Cs2K2TeO5 in P42/mnm by ML-r2SCAN with spin–orbit coupling => linear spin-splitting coefficient for holes 0.000 eV Å